Machine-learning estimates, not calculations

Task: estimate the surrogate HSE06 result for the F_Si-Te_C complex in 3C-SiC (F-43m).
Answer: binding energy (positive if they attract) (F_Si(-1) + Te_C(+2) → F_Si–Te_C(+1)) 3.47 eV

Task: estimate the estimated HSE06 result for substitutional Au on the C sublattice next to a V_C vacancy in diamond.
Answer: association energy for Au_C(-1) + v_C(0) → Au_C–v_C(-1) 8.41 eV

Task: estimate the ML-estimated HSE06 result for the first-neighbour pair formed by substitutional Zn on the Zr site and the Sb_Zr substitutional defect in baddeleyite (ZrO2).
Answer: binding energy associated with Sb_Zr(+1) + Zn_Zr(0) → Sb_Zr–Zn_Zr(+1) 0.32 eV

Task: estimate the ML-estimated HSE06 result for an In_Hf substitution beside a Fe atom occupying a Hf site in monoclinic HfO2.
Answer: association energy for Fe_Hf(-2) + In_Hf(-1) → Fe_Hf–In_Hf(-3) -0.34 eV

Q: What does ML-predicted HSE06 give for Hf on In's site next to K on In's site in zinc-blende InP?
A: The energy gain upon Hf_In(+1) + K_In(-2) → Hf_In–K_In(-1) is 0.67 eV.

Task: estimate the ML-estimated HSE06 result for the first-neighbour pair formed by an interstitial Ga atom and O substituting for N in wurtzite GaN (P63mc).
Answer: Fermi-level-dependent binding energy at the conduction band's bottom 0.82 eV

Task: estimate the surrogate HSE06 result for La on Zr's site next to interstitial O in Hf0.5Zr0.5O2 in hafnia's polar orthorhombic form, with Hf and Zr in alternate (001) planes.
Answer: binding energy with the Fermi level at the conduction band's bottom 0.35 eV

Task: estimate the surrogate HSE06 result for substitutional Cu on the O site adjacent to Y at a site normally held by Cu in cuprite Cu2O.
Answer: association energy for Cu_O(0) + Y_Cu(0) → Cu_O–Y_Cu(0) 1.46 eV

Q: What does ML-predicted hybrid DFT (HSE06) give for a Na interstitial defect paired with a vanadium interstitial defect in tetragonal rutile tin(IV) oxide?
A: The Eb ((Na_{i}–vanadium_{i}) (q = +3) formed from Na_{i} (q = +1) + vanadium_{i} (q = +2), positive means attraction) is -0.52 eV.

Q: What does ML-estimated HSE06 give for Pt on Ge's site next to a vacancy of Ge in germanium?
A: The E_B (neutral) is 1.65 eV.

Task: estimate the ML-HSE06 result for the Br_O-Hf_In complex in bixbyite In2O3.
Answer: binding energy when E_F lies at the conduction band's bottom -0.55 eV

Task: estimate the surrogate HSE06 result for a nearest-neighbor pair of a Co_i interstitial and substitutional tungsten on the aluminum sublattice in theta-Al2O3 (C2/m).
Answer: pair binding energy at total charge -1 1.53 eV

Task: estimate the surrogate HSE06 result for a complex of Nb in place of one Si atom and P replacing a Si atom in α-quartz SiO2.
Answer: binding energy with pair and constituents neutral 2.23 eV

Q: What does estimated HSE06 give for an extra, interstitial lithium atom beside titanium at a magnesium site in rock-salt MgO?
A: The energy lowering upon pairing, Ti_Mg(0) + Li_i(+1) → Ti_Mg–Li_i(+1) is 0.24 eV.

Q: What does estimated HSE06 give for a single F atom replacing O as a nearest neighbour of a single Ta atom replacing Y in cubic Y2O3 (Ia-3)?
A: The binding energy of the +1 complex is 0.32 eV.

Q: What does ML-predicted HSE06 give for Zn on In's site next to interstitial Cl in In0.5Ga0.5As, with In and Ga in alternate (001) planes (the real alloy is mostly random)?
A: The pair binding energy (Zn_In(-1) + Cl_i(+1) → Zn_In–Cl_i(0)) is 0.65 eV.

Q: What does surrogate HSE06 give for Al at a site normally held by Zn paired with one Hf atom in place of a host Zn atom at nearest-neighbour distance in wurtzite ZnO (P63mc)?
A: The neutral complex dissociation energy is -0.87 eV.

Q: What does surrogate HSE06 give for interstitial K beside a P_Si substitution in diamond cubic Si (Fd-3m)?
A: The binding energy of the neutral pair is 0.08 eV.

Q: What does estimated HSE06 give for Mn substituting for Al adjacent to substitutional N on the Al site in wurtzite AlN (P63mc)?
A: The binding energy (positive if they attract) (Mn_Al(-1) + N_Al(0) → Mn_Al–N_Al(-1)) is 0.76 eV.